{"compound": "orthorhombic Pb₂Li₃Cl₇", "space_group": "#36", "method": "ML-DD-r2SCANH with spin-orbit coupling", "predicted band gap Eg [eV]": 5.14}
{"compound": "monoclinic CrGeSe₃", "space_group": "#15", "method": "ML-HSE06", "predicted band gap Eg [eV]": 0.73}
{"compound": "triclinic HgBeMn₁₁Ca₅P₁₂", "space_group": "#1", "method": "ML-HSE06", "predicted band gap Eg [eV]": 1.20}
{"compound": "orthorhombic BaLu₂Sn₂P₂Pd₅", "space_group": "#35", "method": "ML-HSE06 with spin-orbit coupling", "predicted band gap Eg [eV]": 0.00}